Predictions of a model fitted to DFT for known or invented materials:

Formula, Space group, System, Functional, Remark, Result
AgNb(AsO4)2, "P-3m1, #164", -, ML-DFT-HSE06, -, high-frequency dielectric constant 3.43
Hf2TiN2, R3m, -, ML-PBEsol+SOC, -, bulk resistivity at room temperature 41.8 μΩ·cm
Rb3AgHgSb2, "Pc, #7", -, ML-DFT-r2SCAN, -, modulus of rigidity 6.8 GPa
Lu2Al3In5O15, "R3c, #161", -, ML-DFT-r2SCAN, -, "lattice contribution to the thermal conductivity at 300 K (directional average, single isotope per element, r2SCAN + BTE) 4.0 W m-1 K-1"
film of ZrO2(110) [Fm-3m] on Dy2O3(110) [Ia-3], -, -, ML-r²SCAN+rVV10, this method failed a lab check, work of separation W_sep 3.33 J m⁻²
Rb4NaPu3O12, "I4/m, #87", -, ML-r²SCAN+U, -, estimated VBM–CBM gap 1.20 eV
BaCr2Se4S6, "Pbca, #61", -, ML-DFT-r2SCAN, -, effective hole mass 4.5 m_e
Ag3AsSe4, "Pmn21, #31", "arsenic-site oxygen, at the chemical potential limit most favorable to the defect", ML-r²SCAN+rVV10 with HSE06 band edges, further charges may be stable, formation energy with the Fermi level at midgap 2.06 eV